# Machine-learning estimates for materials that may not exist (not simulated directly)

With ML-r²SCAN, we obtain for the a-SiO2/a-HfO2 heterostructure with a ternary oxide interlayer of 75 cation% Ho and 25 cation% Y (remark: a learned potential made the glass; this method failed a lab check; the HfO2 is largely crystalline) a ΔVth of -0.35 V.